ML estimates for known or invented materials

With ML-r2SCAN+rVV10, we obtain for a (21-1)-oriented RbHB2O4 surface [P2_1/c, #14] (from the bulk band edges) an ionization energy of 6.5 eV. Calculations on the (210) surface of LiCl [Fm-3m] (from the bulk band edges) with ML-r2SCAN meta-GGA yield an ionization energy of 7.6 eV.